Machine-learning estimates, not calculations

P21/m Nb2Se3(10-1)/P63/mmc V2GaC(0001) stack by ML-r2SCAN+rVV10 -> work of separation 2.52 J/m²
La(111) on Li-ended LiAlO2(101) (γ-LiAlO2 structure) by ML-r2SCAN+rVV10 (remark: this method failed a lab check: a work of adhesion's change between two substrates) -> work of separation 0.89 J/m²